LaYFe₂Ge (space group #150) by ML-DFT (r2SCAN) -> bandwidth of spin-wave excitations 332 meV
CaLa₂S₄ (space group #122) by ML-r²SCAN+rVV10 -> transverse acoustic velocity 2.81 km s⁻¹
NiS (space group #194), (0001)-oriented surface by ML-DFT (r2SCAN) -> estimated surface gap 0.27 eV
MgHg4O8 (space group R-3m) by ML-r²SCAN+U and HSE06 -> IR intensity summed over all modes 6420 km/mol
K₄(H₃AsO₄)(HSeO₄)₂(SeO₄) (space group #2) by ML-DFT (r2SCAN) -> energy offset between the first and second valence bands 0.004 eV
Pt₂RhSb (space group #123) by ML-DFT (r2SCAN) -> stiffness matrix element C44 54.5 GPa
Na₂MoAt₆ (space group #12) by ML-r²SCAN+U+rVV10 -> CB1–CB2 separation within the CBM spin channel 1.02 eV
BaPd₂Si₂ (space group #15) by ML-DFT (r2SCAN) -> R(550 nm) 46.9 %
B16H10N4 (space group P-1) by ML-r²SCAN+rVV10 shifted to the HSE06 gap -> threshold energy for direct absorption of 1 per micrometer 4.37 eV
CaMg₂Hg₄Pb₂Br₁₆ (space group #12) by ML-r²SCAN+rVV10 shifted to the HSE06 gap -> refractive index nc at 589 nm 2.18
AuSn₄Al₃ (space group #160) by ML-r²SCAN+rVV10 -> R(450 nm) 57.2 %
AgGaSeS (space group #24), silver on the gallium site by ML-r²SCAN, against HSE06's band edges -> trap depth of the deepest defect level, relative to the nearest band edge 0.76 eV
Cu₃TaO₄ (space group #13) by ML-r²SCAN shifted to the HSE06 gap -> threshold energy for direct absorption of 1 per micrometer 2.57 eV
TaN(101̄0) (P6̄2m) on a Cu₂ZnSiS₄(110) (Pmn2₁) substrate by ML-r²SCAN+rVV10 -> potential step due to the interface dipole -0.48 eV
AgTlGeS₄ (space group #82) by ML-r²SCAN+rVV10 and r²SCAN -> largest piezoelectric energy harvesting (PEH) figure of merit 2.64 GPa
Sc₃Pd₄Zn₂ (space group #12) by ML-DFT (r2SCAN) -> smallest intraband plasma frequency 3.11 eV
Ta₂Ge₂Pd₃Rh (space group #166) by ML-DFT (r2SCAN) -> R(650 nm) 51.4 %
Cs2NaBiF6 (space group Fm-3m) by ML-r²SCAN+rVV10 and r²SCAN -> IR intensity summed over all modes 2128 km/mol
ScRh₂Zn₂ (space group #71) by ML-DFT (r2SCAN) -> imaginary part of the interband dielectric function at 0.5 eV 37.4
YAu₄Al₈Si (space group #139) by ML-DFT (r2SCAN) -> resistivity × MFP, worst axis 39.8 ×10⁻¹⁶ Ω m²
AgGeSbSe₃ (space group #9), silver-site vacancy by ML-r²SCAN with HSE06 band edges (remark: further charges may be stable) -> trap depth Ec − Et (+1/0) 1.11 eV
Y₃NbO₇ (space group #63), neutral yttrium-site vacancy, Y-rich by ML-DFT (r2SCAN) -> E_f (unrelaxed) 16.0 eV
CuPdTe₃ (space group #164) by ML-DFT (r2SCAN) -> bare conduction-electron plasma energy Ep 5.02 eV
Li₅Ba₉(YbO₃)₇F₂ (space group #1) by ML-r²SCAN shifted to the HSE06 gap -> Abbe coefficient 58.3